ML estimates for materials that may not exist:

Pd-Au-Zn compound PdAu₅Zn₆ (P2₁2₁2₁); ML-r2SCAN; predicted energy band gap: 0.00 eV
zirconium scandium technetium germanide (ZrScTc₈Ge₄) (C2/m); ML-r2SCAN; formation enthalpy: -0.35 eV atom⁻¹
Ca3HfTa3N8 (R-3m), Hf and Ca on each other's sites, charge: 0; ML-r2SCAN; formation energy of a close antisite pair: 0.15 eV
Bi2GeS5 (P-1), (12-1) surface, from the bulk band edges; ML-r2SCAN; ionisation energy: 6.15 eV
cobalt silicide (CoSi₆₄) (P4̄3m); ML-r2SCAN; predicted energy band gap: 0.00 eV
zirconium thallium carbide (Zr₇Tl₂C₆) (R3̄m), (Zr_C + C_Zr) defect complex, charge: 0; ML-r2SCAN; formation energy of a close antisite pair: 8.00 eV
BMnO₄Pb (Pnma); ML-r2SCAN+U (remark: without LO-TO splitting); highest phonon wavenumber at q = 0 (without LO–TO splitting): 1338 1/cm
Sr-La-Y-In compound Sr₃LaY₄In₈ (P2/m); ML-r2SCAN; incompressibility: 46.2 GPa
crystalline Ag3Ti on amorphous HfSiO4; ML-r2SCAN (remark: a learned potential made the glass); work of adhesion W_ad for rigid separation: 1.44 J/m2
bct In, isolated Al solute atom; ML-r2SCAN; solution energy relative to the elemental solute: 0.55 eV
(010)-oriented I₂SiSr₃ surface (Fddd); ML-r2SCAN+rVV10; ionisation energy: 2.90 eV
marcasite-type CuSe₂(010) contact to rock-salt MgO(100); ML-r2SCAN+rVV10 with HSE06 band edges (remark: this method failed a lab check); n-type Schottky barrier height: 5.16 eV
Ba3Sc4O9 (R-3m), K on Ba's site; ML-HSE06 (remark: further charges may be stable); acceptor level (−1/0) above E_v: 0.31 eV
fcc Rh(110) deposited on β-Mg₂Si(110); ML-r2SCAN+rVV10 (remark: this method failed a lab check); work of separation: 3.95 J/m2
a-Na₀.₄₆Si₀.₃B₀.₂₄O₁.₁₉; ML-r2SCAN+rVV10 (remark: a learned potential made the glass); Young's modulus: 41.4 GPa
calcium tungsten oxide (Ca₃WO₆) (R3̄), chromium on the tungsten site (Cr_W), defect formation energy minimized over growth conditions; ML-r2SCAN with HSE06 band edges (remark: further charges may be stable); formation energy ΔE_f with the Fermi level at the center of the bandgap: 1.21 eV
strontium barium iridium oxide (Sr₂BaIrO₆) (R3̄m); ML-HSE06; predicted energy band gap: 1.97 eV
Al0.6875Ga0.3125N/In0.125Al0.875N on GaN(0001); ML-HSE06 with spin–orbit coupling (remark: this method failed a lab check); band offset VBM(Al₀.₆₈₇₅Ga₀.₃₁₂₅N) − VBM(In₀.₁₂₅Al₀.₈₇₅N): 0.04 eV
HgZn3In2As2S4 (Pmn21), (110) surface; ML-r2SCAN; surface energy: 0.42 J/m2
Sc-Ta-Rh compound ScTaRh₂ (P4/mmm), (113)-oriented surface; ML-RPBE; nitrogen adsorption energy calculated with the RPBE functional: -1.89 eV
ordered Mg₀.₅Hg₀.₅Te (I4̄2d); ML-TASK; predicted energy band gap: 1.98 eV
cubic CaF₂(110) on tetragonal CuInSe₂(101); ML-r2SCAN+rVV10 with HSE06 band edges; band offset VBM(CaF₂) − VBM(CuInSe₂): -4.63 eV
FrAgGeF6 (P312); ML-r2SCAN; m_h*: 42 m_0
Pm-3m NiAl(110) on C2/c BiO2(100); ML-r2SCAN+rVV10 (remark: this method failed a lab check); work of separation: 2.17 J/m2